Learned estimates of DFT results (not simulated directly):

ML-r2SCAN meta-GGA run on FeSi3Sn3O13 (space group P1, no. 1) finished: high-frequency dielectric constant = 3.51